ML-r²SCAN+rVV10 gives C4H11BIF4N (space group #11) a distance to the next conduction band of 0.01 eV.
ML-r2SCAN meta-GGA predicts that Cs2LiPtH6 (space group #164) has a distance to the next conduction band of 1.13 eV.
ML-r²SCAN+rVV10 predicts that LuSeI (space group #59) has a distance to the next conduction band of 0.03 eV.
ML-r²SCAN+rVV10 predicts that Cs2PdI2Br4 (space group #139) has a distance to the next conduction band of 0.96 eV.
ML-r²SCAN+rVV10 predicts that Na3AlSe3 (space group #14) has a distance to the next conduction band of 0.73 eV.
ML-r²SCAN+rVV10 predicts that K4Na2SbP (space group #187) has a distance to the next conduction band of 1.90 eV.
ML-r²SCAN+rVV10 gives LaClSe2 (space group #57) a distance to the next conduction band of 0.01 eV.
ML-r2SCAN meta-GGA predicts that RbK2Ga2(BO3)3 (space group #13) has a distance to the next conduction band of 1.07 eV.
ML-r²SCAN+rVV10 predicts that SrScCuTe2S (space group #63) has a distance to the next conduction band of 0.35 eV.
ML-r2SCAN meta-GGA predicts that YbZnCl5 (space group #12) has a distance to the next conduction band of 2.25 eV.
ML-r2SCAN meta-GGA predicts that YTmS3 (space group #62) has a distance to the next conduction band of 0.17 eV.
ML-r2SCAN meta-GGA gives Na3ZrO3(NH2) (space group #2) a distance to the next conduction band of 1.02 eV.